Surrogate-model predictions

When CaMg$_{2}$N$_{2}$(0001) (P$\bar{3}$m1) deposited on Sr$_{3}$SiO$_{5}$(101) (P4/ncc) is calculated with ML-estimated r2SCAN+rVV10, the interfacial work of separation is 1.31 J m⁻².

We ran ML-estimated r2SCAN+rVV10 on Pm-3m Fe4N(100) on P42/nmc ZrO2(100) (remark: this method failed a lab check: work of separation) and found that its interfacial work of separation is 2.36 J m⁻².